Compound; Symmetry; Case; Functional; Result
tetragonal Al2Mg6La; P4/mmm, no. 123; -; ML-r2SCAN; v_l 5.76 km/s
orthorhombic CeSc8Ge2Se8; Cmcm, no. 63; -; ML-r2SCAN; atomization energy per atom 5.14 eV per atom
cubic PbLu3C; Pm-3m, no. 221; -; ML-r2SCAN; zero-point energy 32.4 meV per atom
tetragonal Ta2Ti2Ge; I4/mmm, no. 139; -; ML-r2SCAN; C33 227 GPa
monoclinic MoAl2Mg3LaO11; Cc, no. 9; at 300 kelvin; ML-r2SCAN; wavenumber below which vibrational modes carry 90% of the heat current 208 cm^-1
rhombohedral DyAgSe2; R-3m, no. 166; -; ML-r2SCAN+rVV10 and r2SCAN; polaronic binding energy of a hole 26.1 meV
orthorhombic Au5SrGe2; Immm, no. 71; -; ML-r2SCAN; r.m.s. Fermi speed 7.64 ×10⁵ m/s
Os(0001) on BaF2(110) (fluorite structure); -; -; ML-r2SCAN+rVV10; vertical distance across the interface 2.33 Å
tetragonal Al9Ni2Sr; I4_1/amd, no. 141; -; ML-r2SCAN; avg. Im ε_inter for λ from 800 to 2500 nm 69.6
CrRh6Ga5; Cmmm; -; ML-r2SCAN; electronic DOS at the Fermi energy 0.334 per eV per atom
CaNBi2; Cmcm; -; ML-r2SCAN+rVV10; dip reflectivity R_dip 40.7 %
tetragonal Au2PdY3; P4/mmm, no. 123; -; ML-r2SCAN; C33 139 GPa